Output of a DFT surrogate for known or invented materials

[ML-rev-vdW-DF2] As2MoSe2 (space group P63/mmc): formation energy = -0.34 eV/atom
[ML-r2SCAN with hybrid band edges] amorphous Ti₀.₆Sc₀.₄Se₁.₃₁N₀.₃₃/1L MoTe₂ interface (remark: a learned potential made the glass; this method failed a lab check): electron barrier = 0.45 eV
[ML-r2SCAN meta-GGA] C5H13N3O5 (space group P21): shear modulus = 8.3 GPa
[ML-r2SCAN meta-GGA] Ti₃In₅ (space group Pmmm), (010) facet: surface energy = 1.06 J/m2